1. tetragonal LaThCN (space group P4/nmm): ML-r2SCAN intraband plasma energy at the r2SCAN level 2.40 eV
2. tetragonal hafnium nitride Hf4N3 (space group I4/mmm), (112) surface plane: ML-RPBE N adsorption energy (RPBE) -2.98 eV
3. Fe-doped Ag at 750 K: ML-r2SCAN free energy of grain boundary segregation -0.10 eV
4. amorphous Al84Ti10Ge6 oxide: ML-r²SCAN with HSE06's shift (remark: a learned potential made the glass; this method failed a lab check) estimated Eg (Tauc) 4.38 eV